Machine-learning estimates, not calculations

formula  symmetry  case  functional  result
HfO2  Pca21  Ti on Hf's site next to interstitial Mn  ML-predicted DFT-HSE06  binding energy (positive if they attract) (Ti_Hf(-2) + Mn_i(-3) → Ti_Hf–Mn_i(-5)) -0.32 eV
rutile O2Sn  -  (C_O–N_O) defect complex  surrogate DFT-HSE06  binding energy (positive if they attract) (between neutral defects) 2.71 eV